# Neural-network predictions for materials that may not exist (not calculations)

## AlSb(110) [F-43m] covered by FeB(110) [Pnma]
ML-r2SCAN+rVV10 with HSE06 band edges results
remark: this method failed a lab check
n-type barrier height: 0.87 eV

## CsPbF3(100) [Pm-3m] covered by MnGa(001) [P4/mmm]
ML-r2SCAN+rVV10 with HSE06 band edges results
remark: this method failed a lab check
n-type barrier height: 1.44 eV

## SnSe(100) [Pnma] covered by TbZn(100) [Pm-3m]
ML-r2SCAN+rVV10 with HSE06 band edges results
remark: this method failed a lab check; 4f levels left out
n-type barrier height: -0.01 eV

## Nb2O5(100) [C2/c] covered by Mg(0001) [P63/mmc]
ML-r2SCAN+rVV10 with HSE06 band edges results
remark: this method failed a lab check
n-type barrier height: 0.21 eV

## Mg2SiO4(100) [Pnma] covered by YSe(100) [Fm-3m]
ML-r2SCAN+rVV10 with HSE06 band edges results
remark: this method failed a lab check
n-type barrier height: 1.77 eV

## BaSrTi2O6(100) [I4mm] [perovskite (110)] covered by MoP(0001) [P-6m2]
ML-r2SCAN+rVV10 with HSE06 band edges results
remark: this method failed a lab check
n-type barrier height: 0.14 eV

## MnO(100) [Fm-3m] covered by Pt3Te4(0001) [R-3m]
ML-r2SCAN+rVV10 with HSE06 band edges results
remark: this method failed a lab check
n-type barrier height: 1.96 eV

## Pnma Pt2Ge3(100) on I-42m Cu2CdSnTe4(001)
ML-r2SCAN+rVV10 with HSE06 band edges results
remark: this method failed a lab check
n-type barrier height: 0.13 eV

## CaMoO4(001) [I41/a] covered by PdTe(0001) [P63/mmc]
ML-r2SCAN+rVV10 with HSE06 band edges results
remark: this method failed a lab check
n-type barrier height: 1.10 eV

## GeTe(11-20) [R3m] covered by Bi(0001) [R-3m]
ML-r2SCAN+rVV10 with HSE06 band edges results
remark: this method failed a lab check
n-type barrier height: 0.39 eV

## Pm-3n V3Si(100) on P4/nmm Ba2OTe(001)
ML-r2SCAN+rVV10 with HSE06 band edges results
remark: this method failed a lab check
n-type barrier height: 0.28 eV

## P63/mmc RhTe(10-10) on Fm-3m PbS(100), fit 3
ML-r2SCAN+rVV10 with HSE06 band edges results
remark: this method failed a lab check
n-type barrier height: 0.46 eV